A fitted model's guesses for materials that may not exist (not simulated directly)

Task: estimate the ML-r²SCAN+rVV10 result for PbRu2Br8 (No. 15).
Answer: hole mass 5.4 m_e

Q: What does ML-GGA-PBEsol give for a (112) slab of OsLaGe3 (No. 107)?
A: The surface energy is 1.37 J/m².